Surrogate-model predictions

Calculations on C2/m Pt3Si(11-1) on I-4 InPS4(100) with estimated r2SCAN+rVV10 (remark: this method failed a lab check: work of separation) yield an ideal work of separation of 1.1 J/m2.

With estimated r2SCAN+rVV10, we obtain for the tetragonal MoO2 (101)/body-centered tetragonal Pa (110) interface an ideal work of separation of 4.4 J/m2.

Calculations on C2/m TaAs2(10-1) on Pm-3m Ni3Si(100) with estimated r2SCAN+rVV10 yield an ideal work of separation of 3.3 J/m2.

With estimated r2SCAN+rVV10, we obtain for Pm-3m Ni3Si(100) on Pm-3m ScRh3(110) an ideal work of separation of 4.3 J/m2.

Calculations on the orthorhombic Ni3B (011)/cubic YIr2 (110) interface with estimated r2SCAN+rVV10 yield an ideal work of separation of 5.1 J/m2.

Calculations on the cubic Xe (110)/orthorhombic BeSiN2 (100) interface with estimated r2SCAN+rVV10 yield an ideal work of separation of 0.2 J/m2.

With estimated r2SCAN+rVV10, we obtain for the hexagonal Pt2Ge (10-10)/hexagonal Sr (0001) interface an ideal work of separation of 2.6 J/m2.